Please note that all values here are machine-learned estimates of the indicated method's results, not actual calculations or measurements. Some random noise has been added.

[surrogate HSE06] The binding energy for neutral pair from neutral constituents (positive = bound) for a substitutional Mn atom adjacent to a H interstitial in diamond-cubic Ge (Fd-3m) is about 2.24 eV.
In this work, the segregation energy (negative when the best interface site is more stable than a site inside the semiconductor) for one carbon atom in place of a host Ge atom at the junction of HfSi2 and Ge (110) (remark: an idealized interface) at the surrogate r2SCAN level is -0.8 eV.
For a system consisting of Ag (111)/Ti5Si3 (10-10) with a sheet density of 4.6e14 carbon atoms per cm² between film and substrate (remark: not checked against measurements), the surrogate r2SCAN work of separation after relaxation is 1.5 J/m^2.
If you need the complex binding energy (energy released on pairing) for neutral pair from neutral constituents for As on Ti's site next to Sn on Ti's site in rutile TiO2 (P42/mnm), surrogate HSE06 gives 0.6 eV.
The surrogate HSE06 functional places the neutral-interstitial binding energy for Si containing an interstitial copper atom attached to a vacancy with one Ge on neighbouring lattice sites at 3.9 eV.
Property: binding energy (positive if they attract) (between neutral defects); system: the Se–Se complex (SeGe–SeGe) in diamond-cubic Ge (No. 227); surrogate HSE06 value: about 2.13 eV.
At the surrogate HSE06 level, the total cluster binding energy for a cluster of two N and one Ge substituted next to a vacancy in diamond cubic Si (Fd-3m) (remark: all defects neutral) is 5.3 eV.
For interstitial hafnium at the boundary between SiGe (100) and a film of Ag (remark: an idealized interface), we find the surrogate r2SCAN interfacial dopant segregation energy to be about -1.7 eV.
The surrogate HSE06 prediction for the E$_{b}$ (neutral pair from neutral constituents, isolated defects minus complex) of the Na interstitial neighboring a substitutional As impurity at the Ca site in CaF$_{2}$ (Fm-3m) is 1.1 eV.
Within surrogate r2SCAN+rVV10, the separation energy per unit area (after relaxation, impurity kept on the side that minimizes the energy) for W (110) bonded to Ta-ended tungsten carbide-structured TaN (0001) with carbon at an areal density of 8.3 nm^-2 in between (remark: this method has passed no lab check, and failed one on pairs that react) comes to 6.2 J/m^2.
For the Hf0.7Ga0.3O1.85/SiGe3 (001) heterointerface hosting an extra carbon atom between lattice sites (remark: an idealized interface; a learned potential made the glass), surrogate r2SCAN gives the solute segregation energy (energy with the dopant at its preferred interface site less that with it in the semiconductor) as about -0.3 eV.
For the relaxed separation energy per unit area for In (101) on VSi-ended V3Si (001) with 0.83 ML of fluorine trapped beneath the film (remark: not checked against measurements), the surrogate r2SCAN value is 0.37 J/m^2.
Surrogate r2SCAN+rVV10 puts the film-substrate work of separation (including relaxation, with the impurity remaining on the surface where it is more stable) for W (110) in contact with S-ended Ti2SC (0001) across an interface containing 6.8e14 atoms/cm² of aluminum (remark: this method has passed no lab check, and failed one on pairs that react) at 2.1 J/m^2.
